Estimates, from a fitted model

# ML-estimated heat of formation [eV/atom]; ML-estimated atomic volume Ω [Å³]; ML-estimated bulk modulus [GPa]; ML-estimated Youngs modulus [GPa]
Na2ZnP4H16Se20: -0.27, 20, 14.2, 17
Zn2Pd3O8: -0.87, 11.1, 157, 150
HfAl0.59Zn2.41: -0.35, 16.3, 108, 160
Ge3Bi2Se6: -0.37, 25, 43.7, 54
HoBrO: -3.29, 19.9, 46.6, 69
Ca6LuSi3AsO16: -3.27, 13.0, 109, 130
TaGeAs2: -0.37, 18.2, 122, 180
manganese disilicide (MnSi2): -0.28, 12.2, 152, 290
YZr6Sn6: -0.71, 23, 103, 160
tetragonal Ag0.5Cu0.5O1.968 (space group P4_2/mnm, No. 136): -0.15, 11.5, 78, 80
RbNbO4: -2.10, 17.3, 39.5, 46
YIO: -3.02, 24, 37.8, 57
CaCo3B2: -0.33, 11.1, 181, 260
CaRu2O5: -1.75, 11.8, 122, 140
YRu2: -0.26, 17.7, 174, 120
K2CuBr2.9Cl1.1: -1.47, 30, 16.8, 19
GaB2: 0.06, 9.4, 155, 210
Sr6Nb2O11: -3.18, 15.1, 103, 140
MnPt4: -0.28, 14.9, 233, 230
CeO0.53F0.47BiS2: -1.97, 22, 73, 80
FeCo2Sb2SO10: -1.53, 12.7, 69, 90
P3O5: -1.98, 15.5, 13.5, 27
KBeN: -0.70, 15.3, 53, 80
Rb3Mn2Cd3Br13: -1.40, 33, 15.7, 18
NbZn4Ni8Pt: -0.28, 12.3, 181, 200
VAl: -0.26, 14.6, 134, 180
Tb2TiO5: -3.72, 13.8, 137, 180
SmSnCl7: -1.77, 29, 17.0, 22
Gd3Rh4: -0.71, 19.5, 111, 90
zinc chromate (ZnCrO4): -1.72, 12.5, 77, 100
Ni8Rh: -0.03, 11.3, 193, 230
Gd3Sn4: -0.76, 27, 63, 90